Machine-learning estimates, not calculations

ML-r2SCAN+rVV10 run on tetragonal ZrAl₃(001)/tetragonal Nb₅Te₄(110) finished: work of separation = 1.2 J/m²
ML-r2SCAN+rVV10 run on Imm2 Cu2GeTe3(121) on C2/m SrBi2O4(100) (remark: this method failed a lab check: work of separation) finished: work of separation = 0.3 J/m²
ML-r2SCAN+rVV10 run on Pm-3m TiTc(111) on Fd-3m NdPt2(100) finished: work of separation = 4 J/m²
ML-r2SCAN+rVV10 run on Fm-3m CsF(100) on P-62m SrAs(10-10) finished: work of separation = 0.7 J/m²
ML-r2SCAN+rVV10 run on cubic ScAl₃(110)/monoclinic Ta₂Te₃(20-1) finished: work of separation = 1 J/m²
ML-r2SCAN+rVV10 run on tetragonal CoSn₂(101)/cubic ZrO₂(111) (remark: this method failed a lab check: work of separation) finished: work of separation = 0.4 J/m²
ML-r2SCAN+rVV10 run on Fm-3m Pt(100) on Pnma PtSi(101) finished: work of separation = 4 J/m²
ML-r2SCAN+rVV10 run on rhombohedral NaInSe₂(10-14)/hexagonal SrAs(10-10) finished: work of separation = 1 J/m²